Estimated by a model fitted to DFT

According to ML-r²SCAN+rVV10, I4/mmm Pt2Si(100) on I4/mmm TaNi2(112) has a work of separation of 3.9 J/m².
At the ML-r²SCAN+rVV10 level, Pm-3m Ti3InN(110) on P4/mmm CoPt(001) shows a work of separation of 5.1 J/m².